Formula & Space group & Theory & rms electron group velocity at E$_{F}$ [×10⁵ m/s] \\
\hline
Ba1 Cr1 Ga3 Ni3 Ta8 & R3m, rhombohedral & ML-r²SCAN & 2.1 \\
Cu1 In8 Mg2 & P4/mmm, tetragonal & ML-r²SCAN & 11 \\
MgPd8Ba2 & C2/m & ML-r²SCAN & 3.1 \\
Sn1 Zn1 & I4$_{1}$/amd, tetragonal & ML-r²SCAN & 13 \\
Rh2 Sr1 Zn2 & I4/mmm, tetragonal & ML-r²SCAN & 4.9 \\
Ge4 Pd3 Sn1 Sr2 & P-4m2, tetragonal & ML-r²SCAN & 6.3 \\
Al4 Ni1 Pd1 & P6$_{3}$/mmc, hexagonal & ML-r²SCAN & 8 \\
Al3 Hf3 Mg2 Ni1 & Fm-3m, cubic & ML-r²SCAN & 3.1 \\
Ca1 Pb1 & P4/mmm, tetragonal & ML-r²SCAN & 11 \\
Ca2 O4 Ru1 & P-62m, hexagonal & ML-r²SCAN & 1.8 \\
ZrIrIn5 & P4/mmm & ML-r²SCAN & 7.4 \\
Al3 Sb1 Sr1 & I4mm, tetragonal & ML-r²SCAN & 7.2 \\
Ba1 Ge1 Zn1 & P6$_{3}$/mmc, hexagonal & ML-r²SCAN & 3.9 \\
Cu2CrBr6 & P-1 & ML-r2SCAN+U+rVV10 & 1.3 \\
Fe2 Rh1 Zr5 & I4/mcm, tetragonal & ML-r²SCAN & 1.9 \\
SrNi2TaGa & P4/mmm & ML-r²SCAN & 3.3 \\